Neural-network predictions for real and hypothetical materials.

ML-r2SCAN gives the (101) facet of Cu3SiO4 (space group P2/c) a valence band maximum below the vacuum level of 5.49 eV.